{"compound": "monoclinic La₂W₂Si₃", "space_group": "C2/m, monoclinic", "method": "ML-r2SCAN", "enthalpy of formation [eV/atom]": -0.4}
{"compound": "orthorhombic Lu₆CuAgO₁₀", "space_group": "Pnma, orthorhombic", "method": "ML-r2SCAN, quasi-harmonic to first order", "mean linear thermal expansion coefficient at 300 K from r2SCAN [ppm/°C]": 6}
{"compound": "monolayer ZrSe₃ on a VSe₂ electrode", "method": "ML-r2SCAN+rVV10 with HSE06 band edges", "remark": "this method failed a lab check", "n-type Schottky barrier [eV]": 0.6}
{"compound": "La₂TiO₅(100) [Pnma]/Ba₂ZrO₄(001) [I4/mmm]", "method": "ML-r2SCAN+rVV10 with HSE06 band edges", "hole barrier from the film into the substrate [eV]": -0.4}
{"compound": "HfNi2Te3Se2", "space_group": "P42/mmc", "method": "ML-r2SCAN+rVV10", "average linear thermal expansivity at T = 300 K [ppm/°C]": 11}
{"compound": "a-ZrO₂ covered by RuY", "method": "ML-r2SCAN", "remark": "a learned potential made the glass; this method failed a lab check", "effective metal work function [eV]": 3.6}
{"compound": "hexagonal zinc monoxide (ZnO)", "space_group": "P6₃mc, hexagonal", "system": "V_Zn migration, ion charge: 2, path: the easiest", "method": "ML-r2SCAN on a learned potential's paths", "migration energy [eV]": 0.9}
{"compound": "amorphous 64.3ZrO₂–17Nb₂O₅–18.7HfO₂ (mol%)", "method": "ML-r2SCAN+rVV10", "remark": "a learned potential made the glass", "volumetric mass density [g/cm3]": 5.9}
{"compound": "PtSn/AlSb(001) contact", "method": "ML-r2SCAN", "interface energy per unit area [J m⁻²]": 0.2}
{"compound": "Sr4Hf3WN7", "space_group": "P2/m", "method": "ML-r2SCAN", "bulk elastic modulus [GPa]": 137}
{"compound": "Nb3Ir", "space_group": "Pm-3n", "method": "ML-r2SCAN", "electrical resistivity at 300 K [μΩ·cm]": 32}
{"compound": "Ir(001)/MgSiN₂(100) stack", "method": "ML-r2SCAN+rVV10 with HSE06 band edges", "n-type Schottky barrier [eV]": 3.5}